ML-r²SCAN+rVV10 gives amorphous Si₀.₆₆C₀.₃₄:H (3 at.% H, 2.329 g/cm3) (remark: a learned potential made the glass; the potential biases the coordination) a mean coordination of 3.8.
ML-r²SCAN+rVV10 gives amorphous Se-Ge-Si-Te (16 at.% Ge, 14 at.% Si and 5 at.% Te, balance Se) (remark: a learned potential made the glass) a mean coordination of 2.6.
ML-r²SCAN+rVV10 gives amorphous Te-P-Ga (31 at.% P and 11 at.% Ga, balance Te) (remark: a learned potential made the glass) a mean coordination of 2.7.
ML-r²SCAN+rVV10 gives amorphous Al48N15C37 at 3.429 g/cm³ (remark: a learned potential made the glass; the potential biases the coordination) a mean coordination of 4.5.
ML-r²SCAN+rVV10 gives amorphous SiC₀.₀₅₆N₀.₀₅₆ (2.272 g/cm3) (remark: a learned potential made the glass; the potential biases the coordination) a mean coordination of 3.9.
ML-r²SCAN+rVV10 gives amorphous Se-Te-Ge-Si (31 at.% Te, 16 at.% Ge and 7 at.% Si, balance Se) (remark: a learned potential made the glass) a mean coordination of 2.5.
ML-r²SCAN+rVV10 predicts that amorphous Ge52Te13S19As16 (remark: a learned potential made the glass) has a mean coordination of 3.2.
ML-r²SCAN+rVV10 gives amorphous Ge-Se-In (22 at.% Se and 17 at.% In, balance Ge) (remark: a learned potential made the glass) a mean coordination of 3.8.
ML-r²SCAN+rVV10 predicts that amorphous Ge31Te42S27 (remark: a learned potential made the glass) has a mean coordination of 2.6.
ML-r2SCAN gives amorphous Zr72Ni21Mo7 (remark: a learned potential made the glass) a mean coordination of 12.4.
ML-r2SCAN predicts that amorphous Fe-P-W-Nb (19 at.% P, 14 at.% W and 4 at.% Nb, balance Fe) (remark: a learned potential made the glass) has a mean coordination of 12.2.
ML-r²SCAN+rVV10 gives amorphous SiC₁.₇₃₃N₀.₆ (1.859 g/cm3) (remark: a learned potential made the glass; the potential biases the coordination) a mean coordination of 3.2.